Approximate values from a learned model for known or invented materials (not simulated directly).

* VLaO4 (Cmcm): ML-r2SCAN shifted to the HSE06 gap birefringence (λ = 589 nm) 0.093
* CaSO4 (I4_1/a): ML-r2SCAN + spin-orbit coupling SOC-induced conduction-band spin splitting 0.0 meV
* Ni3SeO6 (R3), temperature: 300 K: ML-r2SCAN+U percentage of κ_lat carried by phonon coherences 1.6
* CoBiF5 (C2/c): ML-r2SCAN+U crystallographic density Dx 5.60 g/cc